Rough figures, taken from calculations and perturbed at random.

For Ga_Al–Si_Al in α-Al2O3, the lowest energy found at a separation of 3.85 Å relative to the nearest-neighbor pair (charge state +1) expected from approximate r²SCAN is about 0.12 eV.
Note that the approximate r²SCAN lowest energy found at a separation of 3.64 Å relative to the nearest-neighbor pair (charge state +2) for O on N's site next to Si on Al's site in wurtzite AlN (P63mc) is -0.8 eV.
With approximate r²SCAN, the lowest energy found at a separation of 3.73 Å relative to the nearest-neighbor pair (charge state +1) for In_Ga–S_N in hexagonal GaN is about -0.4 eV.
The approximate r²SCAN functional places the lowest energy found at a separation of 3.26 Å relative to the nearest-neighbor pair (charge state 0) for F on O's site next to La on Hf's site in HfO2 (Pca21) at 0.23 eV.
For N_O–Ta_Hf in ferroelectric orthorhombic HfO2, the lowest energy found at a separation of 4.59 Å relative to the nearest-neighbor pair (charge state 0) at the approximate r²SCAN level of theory is 0.2 eV.
Next is Hf_Al–V_O in corundum (Al2O3), where approximate r²SCAN puts the lowest energy found at a separation of 4.33 Å relative to the nearest-neighbor pair (charge state +3) at -0.67 eV.
Note that the approximate r²SCAN lowest energy found at a separation of 3.92 Å relative to the nearest-neighbor pair (charge state 0) for Mg_Hf–V_O in monoclinic HfO2 (P2_1/c, monoclinic) is 1.0 eV.
Method: approximate r²SCAN; property: lowest energy found at a separation of 4.24 Å relative to the nearest-neighbor pair (charge state 0); structure: F_O–N_O in cubic Sc2O3 (Ia-3, cubic); value: -0.04 eV.
The approximate r²SCAN functional places the lowest energy found at a separation of 4.48 Å relative to the nearest-neighbor pair (charge state -4) for C_O–Mg_Hf in ordered Hf0.5Zr0.5O2 (Pc, monoclinic, compositionally ordered alloy) at about -0.36 eV.
Method: approximate r²SCAN; property: lowest energy found at a separation of 4.36 Å relative to the nearest-neighbor pair (charge state -3); structure: Be_Si–Sc_Si in 4H-SiC (remark: Be_Si–Sc_Si can rearrange into a lower defect); value: -0.27 eV.
The approximate r²SCAN prediction for the lowest energy found at a separation of 4.45 Å relative to the nearest-neighbor pair (charge state -3) of Mg_Hf–N_O in monoclinic HfO2 (P2_1/c, monoclinic) is -0.34 eV.
We report the approximate r²SCAN lowest energy found at a separation of 4.76 Å relative to the nearest-neighbor pair (charge state -3) for Ta_Sn–V_Sn in cassiterite (SnO2) (remark: Ta_Sn–v_Sn can rearrange into a lower defect) as about 2.0 eV.
